Surrogate-model predictions

formula  method  remark  work of separation [J/m²]
hexagonal close-packed Os (10-10)/γ-Ni (100)  estimated r2SCAN+rVV10  -  4.96
P63/mmc Sr(10-11) on P4/mbm Mo3B2(110)  estimated r2SCAN+rVV10  -  2.35
hexagonal Dy (10-11)/cubic GaN (110)  estimated r2SCAN+rVV10  this method failed a lab check: work of separation  3.03
tetragonal TiGa<sub>3</sub> (112)/cubic Nb<sub>3</sub>Sn (110)  estimated r2SCAN+rVV10  -  4.2
hexagonal WC (10-10)/cubic antiperovskite Sr<sub>3</sub>BiN (110)  estimated r2SCAN+rVV10  this method failed a lab check: work of separation  1.37
Na(110) on HfN(001) (rock salt structure)  estimated r2SCAN+rVV10  this method has passed no lab check, and failed one on pairs that react  0.81
Im-3m Li(110) on Pnma TiB(001)  estimated r2SCAN+rVV10  -  2.57
P63/mmc Ti3SiC2(10-12) on Fm-3m NaI(100)  estimated r2SCAN+rVV10  this method failed a lab check: work of separation  0.45
tetragonal ZnGa<sub>2</sub>Te<sub>4</sub> (100)/cubic KZnF<sub>3</sub> (100)  estimated r2SCAN+rVV10  -  0.25
polar orthorhombic ZrO<sub>2</sub> (100)/M-GdNbO<sub>4</sub> (110)  estimated r2SCAN+rVV10  -  1.28
cubic YSe (100)/orthorhombic SrZrO<sub>3</sub> (101)  estimated r2SCAN+rVV10  this method failed a lab check: work of separation  1.49
NaCl-type PaAs (100)/hexagonal TaSi<sub>2</sub> (0001)  estimated r2SCAN+rVV10  -  2.97
tetragonal Y<sub>2</sub>BiO<sub>2</sub> (001)/face-centered cubic Al (100)  estimated r2SCAN+rVV10  -  2.2
cubic CoGa (110)/orthorhombic GdScO<sub>3</sub> (001)  estimated r2SCAN+rVV10  this method failed a lab check: work of separation  1.49
Pm-3m TmTl(111) on P63/mmc WB2(0001)  estimated r2SCAN+rVV10  -  3.3
CsCl-type TiTc (100)/orthorhombic Ag<sub>3</sub>Sn (001)  estimated r2SCAN+rVV10  -  3.41
tetragonal Pt<sub>2</sub>Si (112)/monoclinic BiVO<sub>4</sub> (110)  estimated r2SCAN+rVV10  this method failed a lab check: work of separation  0.9
cubic ZrC (100)/cubic Ar (100)  estimated r2SCAN+rVV10  this method failed a lab check: work of separation  0.19
Cu3Au-type VIr<sub>3</sub> (100)/hexagonal NiSb (10-11)  estimated r2SCAN+rVV10  -  4.03
cubic CoSi<sub>2</sub> (111)/cubic LaMg (110)  estimated r2SCAN+rVV10  -  2.95
A15 Nb<sub>3</sub>Te (111)/cubic AcH<sub>2</sub> (111)  estimated r2SCAN+rVV10  -  2.3
L12 ScRh<sub>3</sub> (110)/α-CaF<sub>2</sub> (111)  estimated r2SCAN+rVV10  this method failed a lab check: work of separation  0.73
hexagonal LiPd (0001)/cubic LaRu<sub>2</sub> (111)  estimated r2SCAN+rVV10  -  2.79
Ni (001)/Ta-terminated Ta<sub>2</sub>AlC (0001) stack  estimated r2SCAN+rVV10  this method has passed no lab check, and failed one on pairs that react  5.42